According to ML-DFT-r2SCAN, Ca3MgAl6Ga2O16 (Fd-3m) has a static dielectric constant of 9.7.
At the ML-r2SCAN+U+rVV10 and PBEsol+U level, PdSeSO8 (Pma2) shows a static dielectric constant of 8.1.